Task: estimate the ML-r2SCAN+rVV10 result for monoclinic Th₅Al₂₁Cd₁₅As₃₂ (C2/m).
Answer: longitudinal sound velocity 4.43 km s⁻¹

Q: What does ML-r2SCAN give for trigonal YNi₅Pd₆ (P3̄m1)?
A: The longitudinal sound velocity is 4.90 km s⁻¹.

Task: estimate the ML-r2SCAN+rVV10 result for triclinic C₈H₁₂F₆N₄O₆S₂Cd (P1̄).
Answer: longitudinal sound velocity 3.36 km s⁻¹

Task: estimate the ML-r2SCAN result for GaNi6Zn (P4/mmm).
Answer: longitudinal sound velocity 5.86 km s⁻¹

Task: estimate the ML-r2SCAN result for Ca2Ir2AlSn3 (Cm).
Answer: longitudinal sound velocity 4.07 km s⁻¹

Task: estimate the ML-r2SCAN result for tetragonal YHfPd₆ (P4/mmm).
Answer: longitudinal sound velocity 4.83 km s⁻¹

Q: What does ML-r2SCAN give for hexagonal TlCa(CO₃)F (P6̄m2)?
A: The longitudinal sound velocity is 4.23 km s⁻¹.

Task: estimate the ML-r2SCAN+rVV10 result for triclinic Zn₂In₄Bi₃ (P1̄).
Answer: longitudinal sound velocity 2.59 km s⁻¹

Task: estimate the ML-r2SCAN result for tetragonal LaIrAgGa₂ (P4/mmm).
Answer: longitudinal sound velocity 4.08 km s⁻¹

Task: estimate the ML-r2SCAN result for tetragonal CuNi₆Pd (P4/mmm).
Answer: longitudinal sound velocity 5.75 km s⁻¹

Task: estimate the ML-r2SCAN result for Mg3SrAl3 (P63/mmc).
Answer: longitudinal sound velocity 5.82 km s⁻¹

Task: estimate the ML-r2SCAN result for triclinic Fe₃SiB₆Sb₁₀ (P1̄).
Answer: longitudinal sound velocity 5.21 km s⁻¹

Q: What does ML-r2SCAN give for tetragonal Cs₂Zr(AsO₄)₂ (I4₁/amd)?
A: The longitudinal sound velocity is 4.96 km s⁻¹.

Task: estimate the ML-r2SCAN result for Ag3POSe3 (Cm).
Answer: longitudinal sound velocity 2.96 km s⁻¹

Q: What does ML-r2SCAN give for tetragonal ordered YAl₁.₅Ga₃.₅Pd (P4/mmm)?
A: The longitudinal sound velocity is 4.80 km s⁻¹.

Q: What does ML-r2SCAN give for tetragonal Ga₅Ag₄ (I4/mmm)?
A: The longitudinal sound velocity is 3.49 km s⁻¹.

Task: estimate the ML-r2SCAN+U result for monoclinic Ca₃LaRh₄O₁₂ (Pm).
Answer: longitudinal sound velocity 6.72 km s⁻¹

Q: What does ML-r2SCAN give for cubic Sc₂Pt₆B (Fm3̄m)?
A: The longitudinal sound velocity is 4.02 km s⁻¹.

Q: What does ML-r2SCAN give for orthorhombic Se₂Ni₃ (Immm)?
A: The longitudinal sound velocity is 4.67 km s⁻¹.

Q: What does ML-r2SCAN give for SrAlIn3Ga (Pmma)?
A: The longitudinal sound velocity is 3.44 km s⁻¹.

Task: estimate the ML-r2SCAN result for monoclinic SrZnSn₂ (P2₁/m).
Answer: longitudinal sound velocity 3.60 km s⁻¹

Task: estimate the ML-r2SCAN result for monoclinic TiZr₂ (C2/m).
Answer: longitudinal sound velocity 5.13 km s⁻¹

Q: What does ML-r2SCAN give for Sr3Ge4Zn2 (C2/m)?
A: The longitudinal sound velocity is 4.52 km s⁻¹.

Task: estimate the ML-r2SCAN result for tetragonal ZrTaGe₂ (P4/nmm).
Answer: longitudinal sound velocity 5.18 km s⁻¹